In place of calculations or measurements, all entries below give a machine-learned model's estimate of what the named method would yield. Some random noise has been added.

We consider the YGe/Si(111) heterointerface hosting the Au interstitial (remark: an idealized interface), for which the ML-r2SCAN meta-GGA segregation energy is -3.6 eV.
If ML-r2SCAN+rVV10 is used for a film of AgMg(110) on N-terminated ε-Fe2N-type Ta2N(11-21) with H impurities at 5.9e14 cm⁻² at the interface (remark: this method has passed no lab check, and failed one on pairs that react), the resulting impurity-modified work of separation is about 1.4 J/m^2.
Entry for an interstitial C atom at an interface site in the Sc/Ge(100) stack (remark: an idealized interface): ML-r2SCAN meta-GGA segregation energy per atom (most stable interface position minus a position inside the semiconductor) = -2.7 eV.
This section concerns Zn on the Si sublattice placed at the Zr5Ge3-on-Si(100) interface (remark: an idealized interface), whose interfacial segregation energy (energy at the preferred interface site, taking the semiconductor interior as zero) in ML-r2SCAN meta-GGA is -1.8 eV.
Within ML-r2SCAN meta-GGA, the solute segregation energy (energy with the dopant at its preferred interface site less that with it in the semiconductor) for the Sb-on-Si substitution at the interface of Si(111) with an overlayer of Ti5Sn3 (remark: an idealized interface) comes to -1.3 eV.
Next is interstitial Cu next to interstitial Zr in zinc-blende SiGe (F-43m, an ordered alloy), where ML-HSE06 hybrid DFT puts the pair binding energy (energy released on pairing) for neutral pair from neutral constituents at about 0.8 eV.
Within ML-r2SCAN meta-GGA, the dopant segregation energy (positive if the dopant prefers the semiconductor interior to every interface site) for a substitutional Ge atom at an interface site in the Mo3Ga (relaxed from COD 4003990)/Si(110) stack (remark: an idealized interface) comes to 0.1 eV.
When Fe(110) in contact with Sn-terminated 211 MAX-type Zr2SnC(0001) across an interface containing N at 0.79 monolayer coverage (remark: not checked against measurements) is treated with ML-r2SCAN meta-GGA, the work of separation after relaxation is 0.4 J/m^2.
Modelling one W atom in an interstitial position located at the Si(100)/Sb (arsenic type) boundary (remark: an idealized interface) with ML-r2SCAN meta-GGA, one finds that the interfacial segregation energy (energy at the preferred interface site, taking the semiconductor interior as zero) is -0.7 eV.
In ML-HSE06 hybrid DFT, the binding energy (positive if they attract) (between neutral defects) associated with the Nb_i–Cl_Te center in cubic ZnTe is about 0.21 eV.
Method: ML-r2SCAN meta-GGA; property: segregation energy; structure: a single Pt interstitial where a-Hf0.5Zr0.5O1.45N0.36 meets Si(100) (remark: an idealized interface; a learned potential made the glass); value: -1.2 eV.
The binding energy (neutral pair from neutral constituents, positive if bound) that ML-HSE06 hybrid DFT assigns to a vacancy on the In sublattice next to a S interstitial defect in InGaZnO4 (P2/m, #10, ordered alloy phase) is 6.1 eV.
According to ML-r2SCAN meta-GGA, the interfacial segregation energy (energy at the preferred interface site, taking the semiconductor interior as zero) for the Na interstitial placed at the Ni3Ge-on-Si(100) interface (remark: an idealized interface) equals -2.4 eV.
We report the ML-HSE06 hybrid DFT cumulative binding energy for the vacancy-dopant cluster As2V in diamond-cubic Ge (Fd-3m) (remark: all defects neutral) as 3.33 eV.
ML-HSE06 hybrid DFT | Si-site Pt adjacent to Si-site Ni in zincblende SiGe (F-43m, an ordered alloy) | binding energy (positive if they attract) (between neutral defects) | -0.06 eV
For the Be2V cluster in Si (silicon) after capturing an interstitial Zr atom, ML-HSE06 hybrid DFT gives the trapping energy (energy released when the neutral cluster binds one more neutral interstitial) as 3.32 eV.
Q: What is the ML-HSE06 hybrid DFT binding energy (positive if they attract) (between neutral defects) for the Feᵢ–Ptᵢ complex in MgO? A: about 3.2 eV.
